# Machine-learning estimates for known or invented materials

| crystal | functional | remark | unrelaxed interfacial separation energy per unit area [J/m^2] |
|---|---|---|---|
| NbSi3 on amorphous SiO2 | ML-DFT (r2SCAN) | a learned potential made the glass | 0.53 |
| a-Al2O3 covered by crystalline TiZr | ML-DFT (r2SCAN) | a learned potential made the glass | 4.23 |
| a-ZrO2 covered by crystalline Ti3Ru | ML-DFT (r2SCAN) | a learned potential made the glass | 4.57 |
| a-SiO2 covered by W3Au | ML-DFT (r2SCAN) | a learned potential made the glass | 0.72 |